These calculated values have been blurred a little, so none is exact

Task: estimate the approximate HSE06 result for interstitial N next to interstitial N in wurtzite AlN.
Answer: energy of the -1/-2 transition above the valence band top 3.58 eV

Q: What does approximate HSE06 give for the 1NN complex of the N-on-O substitution with a single O vacancy in polar orthorhombic HfO2 (remark: N_O–v_O(+6) may not be converged; N_O–v_O(+5) may not be converged; a level of N_O–v_O may be missing)?
A: The transition level above valence band (+6/+5) is 0.98 eV.

Task: estimate the approximate HSE06 result for substitutional Hf on the Y sublattice paired with a vacant Y site in cubic Y2O3 [Ia-3] (remark: the host may rearrange around Hf_Y–v_Y(+2); the host may rearrange around Hf_Y–v_Y(+1)).
Answer: transition level above valence band (+2/+1) 0.34 eV

Task: estimate the approximate HSE06 result for the 1NN complex of an extra F atom between lattice sites with a single Ga atom replacing Zr in monoclinic ZrO2 (remark: Ga_Zr–F_i(+1) can rearrange into a lower defect; a lower state of Ga_Zr–F_i(+1) may be missing).
Answer: transition level above valence band (+1/0) 0.66 eV

Q: What does approximate HSE06 give for Al replacing a Si atom next to Mg substituting for Si in 4H-SiC [P63mc]?
A: The 0/-1 level, VBM-referenced is 0.7 eV.

Task: estimate the approximate HSE06 result for As on the N site paired with an extra, interstitial N atom in wurtzite GaN (remark: As_N–N_i(-1) is lower with its parts further apart).
Answer: E(0/-1) − E_VBM 2.67 eV

Task: estimate the approximate HSE06 result for beryllium replacing a boron atom next to a V_B vacancy in zinc-blende BAs.
Answer: ε(-2/-3) referenced to the valence band edge 1.44 eV

Task: estimate the approximate HSE06 result for a nearest-neighbor pair of Sn in place of one Si atom and N on the Si site in diamond cubic Si [Fd-3m].
Answer: transition level above valence band (0/-1) 0.57 eV

Task: estimate the approximate HSE06 result for Ge at an Al site in alpha-Al2O3 [R-3c].
Answer: ε(+1/-1) referenced to the valence band edge 5.62 eV

Task: estimate the approximate HSE06 result for a complex of one Ti atom in place of a host Mg atom and B at a site normally held by Mg at nearest-neighbour separation in rock-salt MgO (remark: B_Mg–Ti_Mg can rearrange into a lower defect).
Answer: transition level above valence band (+3/+2) 2.51 eV

Task: estimate the approximate HSE06 result for a nearest-neighbor pair of a vacancy on the O site and a V_Cu vacancy in cuprite Cu2O.
Answer: 0/-1 level relative to the VBM 0.01 eV

Q: What does approximate HSE06 give for a P_In substitution in zinc-blende InP?
A: The (+1/0) level measured from the valence band maximum is 0.92 eV.